crystal, space group, functional, result
ordered CaSn0.75Ge0.25N2, R-3m, ML-r²SCAN, F_vib(1000 K) -227 meV atom⁻¹
LiRbSO4, P21/c, ML-r2SCAN shifted to the HSE06 gap, static index of refraction (electronic only) 1.516